Formula & Method & Remark & Modulus of elasticity [GPa] \\
\hline
amorphous germanium-silicon-arsenic (45 at.% Ge, 30 at.% Si and 25 at.% As) & ML-r²SCAN+rVV10 & a learned potential made the glass & 75 \\
a-Ti-La-B-O (cation ratio Ti:La:B = 51:40:9) & ML-r²SCAN+rVV10 & a learned potential made the glass & 94 \\
a-Ta-Ga-Ba-O (cation ratio Ta:Ga:Ba = 54:27:19) & ML-r²SCAN+rVV10 & a learned potential made the glass & 75 \\
amorphous Hf79C21 oxide & ML-r²SCAN+rVV10 & a learned potential made the glass & 131 \\
amorphous niobium-carbon-nitrogen (23 at.% Nb, 52 at.% C and 25 at.% N, density 2.099 g/cm³) & ML-r²SCAN+rVV10 & a learned potential made the glass & 168 \\
amorphous hafnium-selenium-sulfur (23 at.% Hf, 52 at.% Se and 25 at.% S) & ML-r²SCAN+rVV10 & a learned potential made the glass & 31.1 \\
amorphous yttrium-hydrogen (97 at.% Y and 3 at.% H, density 3.254 g/cm³) & ML-r²SCAN+rVV10 & a learned potential made the glass & 90 \\
amorphous Ge50Mg45Si5 oxide & ML-r²SCAN+rVV10 & a learned potential made the glass & 93 \\
a-Al-In-Sr-O (cation ratio Al:In:Sr = 44:39:17) & ML-r²SCAN+rVV10 & a learned potential made the glass & 100 \\
a-Zr$_{22.3}$La$_{7.1}$Si$_{3.9}$Al$_{2.1}$O$_{61.4}$N$_{3.2}$ & ML-r²SCAN+rVV10 & a learned potential made the glass & 116 \\
amorphous Si76La12P12 oxide & ML-r²SCAN+rVV10 & a learned potential made the glass & 61 \\
amorphous antimony-tellurium-selenium-sulfur (23 at.% Sb, 34 at.% Te, 23 at.% Se and 20 at.% S) & ML-r²SCAN+rVV10 & a learned potential made the glass & 19.6 \\
amorphous germanium-selenium-sulfur (7 at.% Ge, 49 at.% Se and 44 at.% S) & ML-r²SCAN+rVV10 & a learned potential made the glass & 10.7 \\
amorphous germanium-arsenic-antimony-tellurium (37 at.% Ge, 19 at.% As, 22 at.% Sb and 22 at.% Te) & ML-r²SCAN+rVV10 & a learned potential made the glass & 36.2 \\
amorphous Zn84W12Sr4 oxide & ML-r²SCAN+rVV10 & a learned potential made the glass & 79 \\
amorphous Si67B33 oxynitride with 62% N & ML-r²SCAN+rVV10 & a learned potential made the glass & 156 \\
amorphous As46Ge15Se39 & ML-r²SCAN+rVV10 & a learned potential made the glass & 20.5 \\
amorphous Zn65Si35 oxide & ML-r²SCAN+rVV10 & a learned potential made the glass & 80 \\
amorphous indium-lutetium-antimony-selenium (41 at.% In, 18 at.% Lu, 20 at.% Sb and 21 at.% Se) & ML-r²SCAN+rVV10 & a learned potential made the glass & 44.4 \\
amorphous Ti-doped MgO (12 cation % Ti) & ML-r²SCAN+rVV10 & a learned potential made the glass & 123 \\
amorphous nickel-gallium-selenium (22 at.% Ni, 10 at.% Ga and 68 at.% Se) & ML-r²SCAN+rVV10 & a learned potential made the glass & 25.8 \\
amorphous Si68C32 at 2.130 g/cm³ & ML-r²SCAN+rVV10 & a learned potential made the glass & 114 \\
iron-cobalt-boron amorphous alloy (51 at.% Fe, 25 at.% Co and 24 at.% B) & ML-r2SCAN meta-GGA & a learned potential made the glass; the modulus is about 15% above a fully relaxed glass's & 187 \\
amorphous As31In27Se42 & ML-r²SCAN+rVV10 & a learned potential made the glass & 31.0 \\